{"compound": "In0.5Ga0.5Sb/In0.0625Al0.5Ga0.4375Sb on In0.5Ga0.5Sb(001)", "method": "ML-HSE06 + SOC", "remark": "this method failed a lab check", "electron barrier from the first layer into the second [eV]": 0.50}
{"compound": "CuBSe2(101) [I-42d]/Sb2Te3(0001) [R-3m] heterojunction", "method": "ML-r²SCAN+rVV10 with HSE06 band edges", "valence offset (film less substrate) [eV]": -0.11}